Learned estimates of DFT results for real and hypothetical materials (not simulated directly)

- melt-quenched amorphous SiTaSrTiON (14 at.% Si, 12.5 at.% Ta, 7 at.% Sr, 3.3 at.% Ti, 43.6 at.% O and 19.6 at.% N): an ML model of a learned potential ρ_mass 5.07 g/cm3
- CaBAsO₅ in P3₁: ML-DFT (r2SCAN) hole effective mass m_p* 3.4 m0
- LiAg₁₁Au₄ in I4/mmm: ML-DFT (r2SCAN) ρ(300 K) 3.76 micro-ohm cm
- LiY₂AgS₄ in P2/m: ML-DFT (r2SCAN) estimated bandgap 1.80 eV
- Pnma Ca3SiO(110) on Fd-3m ZnAl2O4(110), fit 2: ML-r2SCAN+rVV10 (remark: this method failed a lab check) work of separation W_sep 2.08 J/m2
- NiWSiO₆ in P312, temp. 300 K: ML-r2SCAN+U κ_L (isotopically pure) 9.5 W/(m K)
- NaBaBO₃ in C2/m, (131̄) slab: ML-DFT (r2SCAN) IP 3.97 eV
- CaZr0.75Ti0.25O3/KNbO3 on La0.5Bi0.5ScO3(001): an ML model of a dielectric-dependent hybrid + SOC (remark: this method failed a lab check) barrier height for electrons going from CaZr₀.₇₅Ti₀.₂₅O₃ to KNbO₃ -1.65 eV